# Output of a DFT surrogate for materials that may not exist (not first-principles results)

orthorhombic Bi1 I1 O2 Ra1 (Pnma)
functional: ML-HSE06+D3
high-frequency dielectric constant ε_∞: 4.37

KCrSe2 (R-3m)
functional: ML-r2SCAN and HSE06
high-frequency dielectric constant ε_∞: 6.77

monoclinic Ag2 Cd1 Ge1 Se1 Te3 (Cm)
functional: ML-r2SCAN and r2SCAN+rVV10
high-frequency dielectric constant ε_∞: 11.2

Mn3V3CrO7 (C2/m)
functional: ML-r2SCAN+U
high-frequency dielectric constant ε_∞: 5.86

triclinic K2Y(H2P2O7)2·2H2O (P-1)
functional: ML-HSE06 hybrid DFT
high-frequency dielectric constant ε_∞: 2.29

monoclinic Al1 Cs1 Rb1 S4 Tl1 (C2)
functional: ML-r2SCAN meta-GGA
high-frequency dielectric constant ε_∞: 3.95

Mn2O(BO3) (P21/c)
functional: ML-HSE06 hybrid DFT
high-frequency dielectric constant ε_∞: 4.04

Sr8Sb4OF2 (I4/mmm)
functional: ML-HSE06 hybrid DFT
high-frequency dielectric constant ε_∞: 6.60

monoclinic SrP2 (strontium phosphide) (Cc)
functional: ML-r2SCAN meta-GGA
high-frequency dielectric constant ε_∞: 9.0

orthorhombic Al1 As1 N2 O8 (Pcca)
functional: ML-HSE06, on the structure from r2SCAN+U+rVV10
high-frequency dielectric constant ε_∞: 2.73

trigonal diarsenic trisulfide (As2S3) (P-3m1)
functional: ML-r2SCAN and r2SCAN+rVV10
high-frequency dielectric constant ε_∞: 17.5

rhombohedral ThIn2N2 (thorium indium nitride) (R-3m)
functional: ML-r2SCAN meta-GGA
high-frequency dielectric constant ε_∞: 11.0

orthorhombic InAl2TiO6 (indium aluminum titanium oxide) (Pbcn)
functional: ML-HSE06 hybrid DFT
high-frequency dielectric constant ε_∞: 3.67

monoclinic Y2ZnS4 (yttrium zinc sulfide) (P21)
functional: ML-HSE06 hybrid DFT
high-frequency dielectric constant ε_∞: 5.68

triclinic Lu6 O24 Sc6 Tc1 Ti1 (P-1)
functional: ML-r2SCAN meta-GGA
ε_elec from r2SCAN: 5.39

high-temperature clinopyroxene LiCrSi2O6
functional: ML-HSE06 hybrid DFT
high-frequency dielectric constant ε_∞: 3.13